# Neural-network predictions (not first-principles results)

the Sn (101)/monolayer PtTe$_{2}$ junction was studied in ML-r2SCAN+rVV10 with HSE06 band edges (remark: this method failed a lab check), where its n-type SBH equals 0.70 eV.
A Zn interstitial in ordered Mg$_{0.5}$Zn$_{1.5}$GeS$_{3}$O$_{4}$ (space group #36) was studied in ML-r2SCAN with HSE06 band edges (remark: further charges may be stable), where its (+1/0) CTL above the VBM equals 2.05 eV.
Within ML-r2SCAN+rVV10, the (010) surface of Tl2HfTe3 (space group P21/m) is found to have an ionisation energy of 4.39 eV.
amorphous Se48La45Y7 oxynitride with 20% N was studied in an ML model of a learned potential, where its volumetric mass density equals 5.13 g cm⁻³.
Within ML-r²SCAN, Ca4ZnSi12Ni3 (space group I4mm) is found to have a plasma energy ħω_p of 4.23 eV.
Within ML-r²SCAN, Sr$_{2}$Ni$_{15}$Zn$_{2}$ (space group #166) is found to have a predicted band gap E$_{g}$ of 0.00 eV.
an Os/3C-SiC (001) Schottky junction was studied in ML-r²SCAN, where its interfacial energy equals 2.35 J m⁻².
the Hf$_{5}$B$_{2}$ (130) surface (space group #15) was studied in ML-r²SCAN, where its electron work function equals 3.70 eV.
amorphous Ge59Te25Se16 was studied in ML-r2SCAN+D3 (remark: a learned potential made the glass), where its predicted E$_{gap}$ (excl. tail states) equals 1.11 eV.
the Sr$_{4}$La$_{2}$Ag$_{3}$Ir$_{6}$ (010) surface (space group #38) was studied in an ML model of the study of adsorption in HSE06+D4 (starting from r2SCAN's structures), where its CO adsorption energy (HSE06+D4) equals -2.70 eV.
InAlSeO6 (space group No. 163) (evaluated at temperature T = 300 K) was studied in ML-r²SCAN, where its lattice thermal conductivity without isotope scattering equals 16.7 W m-1 K-1.
Pb2ThO4 (space group I4/mmm) was studied in ML-HSE06, where its predicted band gap E$_{g}$ equals 2.54 eV.
Within ML-HSE06, the Ba$_{5}$GeO$_{4}$Br$_{6}$ (12$\bar{1}$) surface (space group #15) (from the bulk band edges) is found to have an ionisation energy of 6.33 eV.
Sr2Ni3CuGa4 (space group P-4m2) was studied in ML-r²SCAN, where its ΔE$_{f}$ equals -0.36 eV/atom.
the VCrRh$_{2}$ (001) surface (space group #123) was studied in ML-r²SCAN, where its specific surface energy equals 2.54 J m⁻².
Within ML-HSE06+SOC, the InAlSb (81.25% In)–InSb heterointerface on CdTe(001) (remark: this method failed a lab check) is found to have an E$_{c}$(InSb) - E$_{c}$(In$_{0.8125}$Al$_{0.1875}$Sb) of -0.20 eV.